Estimates, from a fitted model

Hint: Pd0.06Rh0.94Al3 has an ML-estimated hardness H of 5.6 GPa.
Hint: CuHgAsS3 has an ML-estimated hardness H of 1.99 GPa.
Hint: DyWB4 has an ML-estimated hardness H of 15.8 GPa.